# ML estimates for materials that may not exist (not first-principles results)

Task: estimate the ML-r²SCAN+rVV10 with HSE06 band edges result for a C49 hafnium digermanide (010)/orthorhombic barium indate (100) stack (remark: this method failed a lab check).
Answer: electron barrier 0.32 eV

Task: estimate the ML-r²SCAN result for the Mg–H exchange defect in MgTeO3·6H2O [R3] (charge: 0).
Answer: energy to exchange two nearby atoms 0.95 eV

Q: What does ML-r²SCAN with HSE06 band edges give for Ag3Sb on c-BN(001) (remark: this method failed a lab check)?
A: The electron barrier is 3.40 eV.

Task: estimate the ML-r²SCAN result for a (10-2) slab of Sr5Be2O7 [C2/m].
Answer: surface energy 0.83 J/m2

Q: What does ML-r²SCAN give for Sc3Nb8 [Pmmn]?
A: The formation energy is 0.07 eV/atom.

Q: What does ML-r²SCAN give for Ni and Ge on each other's sites in SrNi4Ge8 [I4/mmm] (charge: 0)?
A: The energy to exchange two nearby atoms is 1.06 eV.

Task: estimate the ML-r²SCAN result for a neutral vacancy on the ruthenium sublattice (VRu) in RuIr2 [Immm] (Ru-rich limit).
Answer: formation energy 2.20 eV

Q: What does ML-PBEsol give for Ti3Zn2Al2 [Cmmm]?
A: The shear modulus is 74 GPa.

Q: What does ML-r²SCAN give for Al8Rh2Au [C2/m]?
A: The predicted band gap is 0.00 eV.

Task: estimate the ML-HSE06+SOC result for the gallium phosphide–InGaP (In fraction 0.9375) heterointerface on a (001) GaAs0.8125P0.1875 substrate (remark: this method failed a lab check).
Answer: electron barrier from the first layer into the second -0.20 eV

Task: estimate the ML-r²SCAN result for NiC2N4H2 [Pnnm] (300 K).
Answer: isotopically pure lattice thermal conductivity 5.6 W/(m K)

Task: estimate the ML-r²SCAN result for SrMnWO6 [P-31c] (300 K).
Answer: isotopically pure lattice thermal conductivity 5.1 W/(m K)

Q: What does ML-r²SCAN+rVV10 with HSE06 band edges give for orthorhombic molybdenum trioxide (100) on a bixbyite lutetium oxide (100) substrate?
A: The valence offset (film less substrate) is -1.41 eV.

Q: What does ML-r²SCAN+rVV10 give for the (001) surface of NiCuAl2 [Cmme]?
A: The surface energy is 1.97 J/m2.

Q: What does ML-r²SCAN give for a (110) slab of BiAsO3 [P2_12_12]?
A: The ionization potential is 5.74 eV.

Q: What does ML-PBEsol+SOC give for Fe2Co6SnIr [R3]?
A: The resistivity at 300 K is 17.2 μΩ cm.

Task: estimate the ML-r²SCAN with HSE06 band edges result for nickel germanide on aluminum nitride (000-1) (remark: this method failed a lab check).
Answer: electron barrier 2.68 eV

Q: What does ML-r²SCAN give for the (110) surface of Ca2PdMg [P4/mmm]?
A: The adsorption energy of OOH by r2SCAN is 1.36 eV.

Q: What does ML-r²SCAN+D3 give for amorphous Si12Sb12Te5Se71 (remark: a learned potential made the glass)?
A: The formation energy is -0.15 eV/atom.

Q: What does ML-r²SCAN give for Na2InBS4 [Pc]?
A: The electron effective mass is 0.55 m_e.

Task: estimate the ML-r²SCAN and r²SCAN+rVV10 result for Ag2GeTe2Se [R-3].
Answer: electronic permittivity 12.9

Q: What does ML-r²SCAN give for NaLiBi2 [P4/mmm]?
A: The shear modulus is 13.3 GPa.

Task: estimate the ML-r²SCAN result for the (001) surface of Dy3Rh2Ga3 [Cmcm].
Answer: surface energy 1.30 J/m2

Q: What does ML-r²SCAN+U give for Li2Ni5MnO8 [Immm]?
A: The hole mass is 1.72 m_e.